Learned estimates of DFT results for real and hypothetical materials (not simulated directly)

We ran ML-r²SCAN+U on Eu2VCu3B4F18 (Imm2) and found that its solar energy absorption of an opaque layer is 85.0 %.